Machine-learning estimates, not calculations

1. CaF2 [Fm-3m], rhenium hopping via vacancies, fluorite-type, on Ca's site, paired with a vacancy of Ca, charge -1: ML-predicted r2SCAN long-range migration barrier 2.54 eV
2. zinc-blende ZnTe, 0 state of Mn_Zn + V_Zn complex: ML-predicted HSE06 migration energy 1.52 eV
3. HfO2 [P21/c], interstitial nitrogen diffusion, monoclinic, charge -1: ML-estimated r2SCAN migration barrier 1.97 eV
4. wurtzite GaN, O(i) with charge -2: ML-estimated r2SCAN migration barrier 1.65 eV
5. β-Ga2O3, +3 state of Au on interstitial sites: ML-predicted r2SCAN migration barrier 1.12 eV
6. litharge-type SnO, S_O with a neighbouring V_O, q = 0: estimated r2SCAN rate-limiting migration barrier 2.05 eV
7. CdTe [F-43m], N_int, q = 0, zinc-blende: surrogate r2SCAN rate-limiting migration barrier 0.85 eV
8. SiO2 [P3221], Br on O moving with a neighbouring V_O in charge state +3, α-quartz: ML-r2SCAN diffusion barrier 3.61 eV
9. Si [Fd-3m], C_i in charge state +2, diamond-cubic: surrogate r2SCAN migration barrier 0.55 eV
10. diamond, Ag_int^0: ML-estimated HSE06 migration barrier 2.04 eV
11. TiSi2, B on the Ti site paired with a Ti vacancy, C54: surrogate r2SCAN migration barrier 3.19 eV
12. Al2O3 [R-3c], -1 state of the As_Al–V_Al complex, corundum: estimated r2SCAN migration barrier 2.55 eV
13. Cu2O [Pn-3m], Co atom at an interstitial site in the 0 charge state, cuprite: surrogate r2SCAN long-range migration barrier 0.31 eV
14. SiC [F-43m], Mg migration by the vacancy mechanism, 3C, on Si's site, paired with a vacancy of Si, charge -4: ML-estimated r2SCAN rate-limiting migration barrier 3.84 eV
15. ZrO2 [P42/nmc], Sn on interstitial sites carrying total charge 0, tetragonal: ML-predicted r2SCAN migration energy 1.3 eV
16. fluorite-type NiSi2, O on Ni moving with a neighbouring V_Ni: ML-predicted r2SCAN hopping barrier for long-range diffusion 3.14 eV
17. BN, mobile interstitial Re, q = +3, zinc-blende: ML-estimated r2SCAN activation energy for migration 2.47 eV
18. ZnSe [F-43m], vacancy-mediated Ge_Zn (V_Zn partner) carrying total charge 0, zinc-blende: estimated HSE06 migration barrier 1.87 eV
19. MgO, Ni_Mg–V_Mg pair with charge -1, rock-salt: ML-predicted HSE06 long-range migration barrier 2.13 eV
20. zinc-blende InP, H_int, q = -1: ML-estimated r2SCAN migration barrier 1.11 eV
21. quartz-type GeO2, interstitial N atom carrying total charge -3: surrogate HSE06 activation energy for migration 1.59 eV
22. anatase TiO2, Be_Ti–V_Ti pair [-6]: surrogate HSE06 migration barrier 1.93 eV
23. wurtzite ZnO, Si(i)^0: surrogate r2SCAN migration enthalpy 0.94 eV
24. SiGe [F-43m], B atom at an interstitial site with charge 0, ordered zinc-blende: ML-r2SCAN activation energy for migration 0.79 eV